Crystal; Theory; Remark; Separation work [J/m²]
two-layer MoAg2Se4; ML-r2SCAN+rVV10; this method failed a lab check; 0.290
two-layer Ca2CuO2Br2; ML-r2SCAN+rVV10; this method failed a lab check; 0.274
two-layer TeO2; ML-r2SCAN+rVV10; this method failed a lab check; 0.448
bilayer MnBr2; ML-r2SCAN+rVV10; this method failed a lab check; 0.195
two-layer TaMoTe4; ML-r2SCAN+rVV10; this method failed a lab check; 0.368
two-layer CoInP2Se6; ML-r2SCAN+rVV10; this method failed a lab check; 0.271
bilayer SnCdAsCl; ML-r2SCAN+rVV10; this method failed a lab check; 0.355
two-layer ScBiTe3; ML-r2SCAN+rVV10; this method failed a lab check; 0.286